Approximate values from a learned model for real and hypothetical materials (not calculations)

We ran ML-r2SCAN+rVV10 on triclinic MnAs₆S₈I₄ (P1̄, No. 2) and found that its formation energy from the elements is -0.3 eV atom⁻¹.
We ran ML-r2SCAN+U on Li3Yb2CrO6 (C2/m) and found that its formation energy from the elements is -2.8 eV atom⁻¹.